## FePdUO6 (space group P42nm), (101) surface, from the bulk band edges
ML-DFT (r2SCAN) results
ionization energy: 6.06 eV

## cubic NaPF6(100) surface (space group Fm-3m)
ML-DFT (r2SCAN) results
ionization energy: 9.77 eV

## tetragonal ordered Mg0.4Zn0.6Se (space group I-4m2)
ML-hybrid DFT (HSE06) results
estimated band gap: 2.77 eV

## monoclinic Ba4Mg22SbO28 (space group C2/m)
ML-r2SCAN+U and HSE06 results
static permittivity: 15.4

## triclinic Zr2U3P7NO25 (space group P1)
ML-r2SCAN+rVV10 results
mean electron mass: 25.7 m_e

## glassy Si0.68Y0.32OxNy (N/(N+O) = 0.27)
ML-hybrid DFT (HSE06) results
remark: a learned potential made the glass
estimated gap with tail states: 4.63 eV

## Sc5Rh2 (space group P63/mmc)
ML-DFT (PBEsol) results
estimated band gap: 0.00 eV

## orthorhombic AgMgSn2Se4 (space group Amm2)
ML-r2SCAN+rVV10 results
energy of formation: -0.58 eV/atom

## orthorhombic K2CaInS3 (space group Fdd2)
ML-HSEsol results
estimated band gap: 2.65 eV

## amorphous B59N41 at 3.193 g/cm³
ML-r2SCAN+rVV10 results
remark: a learned potential made the glass
Young's modulus: 609 GPa

## non-crystalline B7Co30Fe48P15
ML-DFT (r2SCAN) results
remark: a learned potential made the glass
density: 7.49 g/cm³

## In0.375Al0.625As/Al0.25Ga0.75As0.375P0.625 on InP(001)
ML-HSE06 + spin-orbit coupling results
remark: this method failed a lab check
electron barrier from the first layer into the second: -0.20 eV

## ruthenium(0001)/fluorite-type lead fluoride (110)
ML-r2SCAN+rVV10 with HSE06 band edges results
electron barrier: 2.36 eV

## triclinic C16H22Cl6F2N2Sn (space group P-1)
ML-r2SCAN+rVV10 results
mean electron mass: 3.7 m_e

## film of Cd3Hf on amorphous silica
ML-DFT (r2SCAN) results
remark: a learned potential made the glass
unrelaxed work of separation: 0.29 J/m²

## amorphous Ge21As40Se39
ML-r2SCAN+rVV10 results
remark: a learned potential made the glass
density: 4.51 g/cm³

## orthorhombic Fe2HgSiS4 (space group Pmn2_1)
ML-DFT (r2SCAN) results
electronic permittivity by r2SCAN: 8.2

## amorphous Ga74Si20In6 oxide
ML-r2SCAN+rVV10 results
remark: a learned potential made the glass
density: 4.63 g/cm³

## tetragonal Zr5WLi4 (space group P4/mmm)
ML-DFT (r2SCAN) results
energy of formation: 0.10 eV/atom

## Mg4CdSe5 (space group Cmc21), Cd migration by the vacancy mechanism, charge: 1, path: the easiest
ML-HSE06 on a learned potential's paths results
migration barrier: 0.92 eV

## BaBiPtO6 (space group P312), (11-22) surface
ML-DFT (r2SCAN) results
work function: 5.71 eV

## TaPd2 on InAlAs2(110)
ML-r2SCAN with HSE06 band edges results
remark: this method failed a lab check
electron barrier: 0.52 eV

## rhombohedral LaZr4Ru5(01-15) surface (space group R-3m)
ML-DFT (r2SCAN) results
work function: 3.41 eV

## hexagonal cadmium sulfide (11-20)/CuAu(101) interface, coincidence cell 3
ML-r2SCAN+rVV10 results
remark: this method failed a lab check
work of separation: 1.12 J/m²

## zirconium(0001)/platinum ditelluride monolayer contact
ML-r2SCAN+rVV10 results
unrelaxed work of separation: 2.17 J/m²

## monoclinic Cu2BRh2S (space group Cc)
ML-r2SCAN+rVV10 results
plasma frequency: 2.95 eV

## orthorhombic Cu5ZnSi(110) surface (space group Cmcm)
ML-DFT (r2SCAN) results
work function: 4.49 eV

## amorphous Si60Ge32Sr8 oxide
ML-r2SCAN+rVV10 results
remark: a learned potential made the glass
density: 2.95 g/cm³

## glassy Si0.47Al0.42Y0.06Sr0.05O1.71
ML-DFT (r2SCAN) results
remark: a learned potential made the glass
formation energy: -3.08 eV/atom

## Cd2SnSiP4 (space group I-4), C on P's site
ML-DD-RSH-CAM results
remark: further charges may be stable
transition level above valence band (0/-1): 0.13 eV

## orthorhombic Y6Ni2Hg(001) surface (space group Immm)
ML-DFT (r2SCAN) results
surface energy: 1.10 J/m2

## triclinic Na3Nb8Tl21O32(010) surface (space group P-1), from the bulk band edges
ML-DFT (r2SCAN) results
ionization energy: 4.78 eV